# ML estimates for known or invented materials

We ran ML-r²SCAN with HSE06's shift on melt-quenched amorphous Ge₈Sb₂₇Se₄₃Si₂₂ (remark: a learned potential made the glass; this method failed a lab check) and found that its estimated Tauc gap is 0.98 eV.
We ran ML-r²SCAN+rVV10 on ErRhO₃ (Pnma) (remark: 4f levels left out) and found that its estimated band gap is 1.24 eV.
When ScTa3O9 (P21/m) is calculated with ML-r2SCAN, the mean lattice thermal conductivity with one isotope of each element at 300 K by the Boltzmann equation in r2SCAN is 5.7 W/(m K).
We ran ML-r²SCAN+rVV10 on melt-quenched amorphous P₂O₅/B₂O₃-doped SiO₂ (10.3 mol% P₂O₅ and 4.6 mol% B₂O₃) (remark: a learned potential made the glass) and found that its Young's modulus is 58 GPa.
When the As–Se exchange defect in AsSe (Fm3̄m) (charge: 0) is calculated with ML-r²SCAN+rVV10, the energy to exchange two nearby atoms is 0.13 eV.
When melt-quenched amorphous Si₀.₅₂Al₀.₄₁Sc₀.₀₇OxNy (N/(N+O) = 0.23) is calculated with an ML model of a learned potential, the density is 2.76 g/cm³.
We ran ML-r2SCAN on a (112̄3)-oriented surface of Y₂RuIr₃ (R3̄m) and found that its surface energy is 2.09 J/m2.
We ran ML-r²SCAN+rVV10 on Ba₄ThBiAs₃ (Pc) (remark: without LO-TO splitting) and found that its highest zone-center phonon is 176 cm-1.
We ran ML-r2SCAN on the Bi–La exchange defect in La₈Bi₂₁Sb₃O₄₈ (P1̄) (charge: 0) and found that its energy to exchange two nearby atoms is 0.02 eV.
When a (101̄1)-oriented surface of BeGe₂Ru₃ (P3̄m1) is calculated with ML-r2SCAN, the work function is 4.65 eV.
We ran ML-HSE06 + SOC on the AlP₀.₁₂₅As₀.₈₇₅/Al₀.₆₂₅In₀.₃₇₅P heterojunction, coherently strained to (001)-oriented In₀.₁₂₅Al₀.₈₇₅As (remark: this method failed a lab check) and found that its hole barrier from the first layer into the second is 0.18 eV.
We ran ML-r²SCAN+rVV10 on PdSn₅O₁₂ (P2/m) (remark: without LO-TO splitting) and found that its highest zone-center phonon is 760 cm-1.
We ran ML-r2SCAN on ScCo₄Si₈ (I4/mmm) and found that its resistivity at 300 K is 26.8 μΩ cm.
We ran ML-r2SCAN on ZnZrO₃ (R3̄c) and found that its electronic permittivity by r2SCAN is 4.61.
We ran ML-HSE06 on LiGd5Y2Si7 (R3m) and found that its estimated band gap is 0.00 eV.
When the LaScO₃/K₀.₅Ag₀.₅Nb₀.₂₅Sb₀.₇₅O₃ heterojunction, coherently strained to (001)-oriented SrTiO₃ is calculated with an ML model of a dielectric-dependent hybrid + SOC (remark: this method failed a lab check), the hole barrier from the first layer into the second is -0.09 eV.